# Predictions of a model fitted to DFT for materials that may not exist

compound  space group  system  method  remark  result
orthorhombic ScGa4Ge2SbO12  Pbcm, no. 57  -  ML-r²SCAN, averaged at 300 K, over all directions  -  ⟨mh*⟩ 4 m0
LaScxIn1−xO3 (x = 0.5)/Ba0.5Pb0.5Zr0.75Ge0.25O3 heterostructure, coherently strained to (001)-oriented BaZr0.5Ti0.5O3  -  -  an ML model of a dielectric-dependent hybrid + SOC  this method failed a lab check  CBO (Ba0.5Pb0.5Zr0.75Ge0.25O3 − LaSc0.5In0.5O3) -1.4 eV
orthorhombic Ba4SrMn3In4  Cmce, no. 64  Mn vacancy hopping, path: the easiest  ML-r²SCAN on a learned potential's paths  -  migration barrier 1.1 eV
glassy Si20Sb8Te58Se14  -  -  ML-r²SCAN+D3  a learned potential made the glass  formation energy 0.0 eV atom⁻¹